tetragonal Pt8Pr (I4/mmm, no. 139) was studied in ML-r²SCAN, where its bulk modulus equals 217 GPa.
Neutral V_O in monoclinic SiBi2NiO6 (P2_1/c, no. 14) (μ_O at the O-rich limit) was studied in ML-r²SCAN+rVV10, where its formation energy equals 4.07 eV.